## amorphous Hf83La12Si5 oxide
ML-r2SCAN+rVV10 results
remark: a learned potential made the glass
Young's modulus: 134 GPa